Machine-learning estimates, not calculations

crystal & functional & remark & interfacial work of separation [J/m²] \\
\hline
Sc(0001) on N-ended Ta2N(0001) (ε-Fe2N structure) & ML-estimated r²SCAN+rVV10 & this method has passed no lab check, and failed one on pairs that react & 4.46 \\